Rough figures, taken from calculations and perturbed at random

approximate HSE06 run on HfO₂ [Pca2₁], carbon-carbon pair (CO–CO) (remark: a level of C_O–C_O may be missing) finished: pair binding energy for (C_O–C_O)⁺ from C_O⁰ + C_O⁺ (isolated defects minus complex) = 5.63 eV
approximate HSE06 run on diamond cubic Si [Fd3̄m], sodium-boron pair (Naᵢ–B_Si) finished: pair binding energy for EF at the VBM (isolated defects minus complex) = 0.29 eV